Approximate values from a learned model (not calculations).

crystal	space group	case	functional	remark	result
Th2N2Te	Immm	-	ML-HSE06	-	net moment 0.000 μB per atom
MnIrSb	P21	-	ML-r2SCAN+rVV10	-	volume 18.2 Å³ per atom
In3GaSb4	I-42m	-	ML-r2SCAN+rVV10 and r2SCAN	-	hole Frohlich coupling 0.088
LiSnO(AsO4)	P-1	absolute temperature 300 K	ML-r2SCAN+U	-	frequency below which heat is carried (50%) 56.6 cm-1
Sr2Ta5AlCo4P10	Fddd	-	ML-r2SCAN	-	vibrational free energy (50 K) 44.0 meV/atom
RbPt2S3	R-3m	-	ML-HSE06	-	reflectance below the gap 0.191
C20H22Si8Au	P-1	-	ML-r2SCAN+rVV10 shifted to the HSE06 gap	-	direct absorption at 589 nm 0.0 per μm
Ca3Co4Sn4	I-43m	-	ML-r2SCAN	-	spin polarisation at Fermi level -3 %
SrLaAuTe2S	Cmcm	-	ML-r2SCAN + spin-orbit coupling	-	conduction spin splitting coefficient α 0.0000 eV Å
Sc2SiSe5	P-1	Br-on-Se substitution	ML-r2SCAN+rVV10 with HSE06 band edges	further charges may be stable	transition level below conduction band (0/-1) 0.04 eV
Ba8AgRu3	R-3m	-	ML-r2SCAN+rVV10	-	rms Fermi velocity 3.08 ×10⁵ m/s
W2AgRu	P4/mmm	-	ML-r2SCAN	-	longitudinal sound speed 4.82 km/s
Tl5Se2I	I4/mcm	(101) surface	ML-r2SCAN+rVV10	-	tensile surface stress averaged over directions 0.18 N/m
Im-3m Mo(100) on R-3m RbLaSe2(0001)	-	-	ML-r2SCAN+rVV10 with HSE06 band edges	this method failed a lab check	hole barrier 0.38 eV
PtCuAl2	P4mm	-	ML-r2SCAN	-	transverse sound speed 2.67 km/s
In15CoPt2WAu3	Cmcm	-	ML-r2SCAN	-	net moment 0.001 μB per atom
HgBiO3	C2/m	-	ML-r2SCAN	-	cohesive energy 2.98 eV/atom
AuAl7B3	I41/amd	-	ML-r2SCAN	-	elastic constant (C13) 71 GPa
InxGa1−xSb (x = 0.1875)/In0.25Ga0.75As0.5Sb0.5 interface, coherently strained to (110)-oriented InP	-	-	ML-HSE06 + spin-orbit coupling	-	predicted second layer's gap 0.535 eV
Cr4Ni4Ge7	I4/mmm	-	ML-r2SCAN	-	absorption of a small sphere in water (700 to 1350 nm) 4.59 μm²/μm³
Y2Nb2PdPtRhAu	F-43m	-	ML-r2SCAN	-	reflectance (dip in reflectance) 41.8 %
Ru2AuO6	P-421m	-	ML-r2SCAN	-	largest atomic moment 1.02 μB
LaVSeS3	P-1	-	ML-r2SCAN + spin-orbit coupling	-	valence spin splitting coefficient α 0.0000 eV Å
Mg2CdSe3	R3m	absolute temperature 300 K	ML-r2SCAN+rVV10	-	isochoric heat capacity 1.44 MJ/(m³ K)